Neural-network predictions for materials that may not exist.

With ML-DFT-r2SCAN, we obtain for Ce2IrO6 (P212121, orthorhombic) (at 300 K) an isotopically pure lattice thermal conductivity of 4.2 W/m-K.
With ML-DFT-r2SCAN, we obtain for Li2SrCrRe2B6P12 (P31m) a κL (avg., isotopically pure, 300 K, r2SCAN-BTE) of 12.8 W/m-K.
Calculations on Na4PbCl6 (C2, monoclinic) with ML-r2SCAN+rVV10 yield an effective hole mass of 2.81 m0.
Calculations on Ba7Zr8Mo4O35 (C2/m) with ML-DFT-r2SCAN yield a high-frequency dielectric constant of 4.66.
With ML-r2SCAN+rVV10 with HSE06 band edges, we obtain for a rhombohedral Bi3Se4 (0001) contact on cubic CdO (100) (remark: this method failed a lab check) an n-type Schottky barrier height of -0.16 eV.
Calculations on a (110) slab of Th2Si3S (Cmcm, orthorhombic) with ML-DFT-r2SCAN yield a work function Φ of 3.77 eV.
Calculations on BP (001) with a Hf5Sn3 overlayer with ML-r2SCAN with HSE06 band edges (remark: this method failed a lab check) yield an n-type Schottky barrier height of 0.98 eV.
Calculations on Ca2HfReN5 (Pnma, orthorhombic) with ML-DFT-r2SCAN yield a high-frequency dielectric constant of 7.03.
With ML-PBEsol+U, we obtain for CaIrO3 (P6322) (remark: without LO-TO splitting) an ω_max(Γ) of 649 cm^-1.
Calculations on a (0001) slab of ordered WSe0.8S1.2 (R3m, rhombohedral) (from the bulk band edges) with ML-DFT-r2SCAN yield a VBM depth below vacuum of 5.24 eV.
Calculations on a (112) slab of ordered CdS0.5Se0.5 (P-4m2, tetragonal) (from the bulk band edges) with ML-r2SCAN+rVV10 yield a VBM depth below vacuum of 6.11 eV.
With ML-DFT-HSE06, we obtain for Fr2Ce(AsO4)2 (Cc) a predicted VBM–CBM gap of 3.68 eV.
Calculations on a (0001) slab of Fe6ZnAlC2 (R-3m, rhombohedral) with ML-DFT-r2SCAN yield a work function Φ of 4.85 eV.
With ML-DFT-HSE06, we obtain for a native Tl interstitial in Al5Tl2In5S12 (I4mm, tetragonal) (remark: further charges may be stable) a (+/0) defect level above the top of the valence band of 1.53 eV.
With ML-DFT-r2SCAN, we obtain for Ba4HfN4 (P-1, triclinic) an average electron effective mass of 0.75 m0.
With ML-DFT-r2SCAN, we obtain for the (310) surface of PtSb7Ga8O16 (C2/m) a VBM depth below vacuum of 4.68 eV.
With ML-r2SCAN+rVV10, we obtain for Cs4TeS (P4/mmm) an average electron effective mass of 0.39 m0.
With ML-DFT-r2SCAN, we obtain for Zr2Ru5GeB2 (P4/mbm) a plasma energy of 3.24 eV.
Calculations on Rh5Zn (Pca21, orthorhombic) with ML-DFT-PBEsol yield a predicted VBM–CBM gap of 0.00 eV.
With ML-DFT-r2SCAN, we obtain for Ti2TaPbC2Sb (P21/m, monoclinic) a predicted VBM–CBM gap of 0.00 eV.
Calculations on HfH6Cl2O2F4 (Cc) with ML-r2SCAN and r2SCAN+rVV10 yield a high-frequency dielectric constant of 2.35.
With ML-DFT-HSE06, we obtain for a (001) slab of LaBiO3 (P21/m, monoclinic) (from the bulk band edges) a VBM depth below vacuum of 5.38 eV.
With ML-DD-RSH-CAM, we obtain for an O vacancy in C16H12O2S (P-1, triclinic) (remark: further charges may be stable) a (+/0) defect level above the top of the valence band of 0.89 eV.
Calculations on a (110) slab of MgF2 (P42/mnm, tetragonal) (from the bulk band edges) with ML-DFT-HSE06 yield a VBM depth below vacuum of 11.16 eV.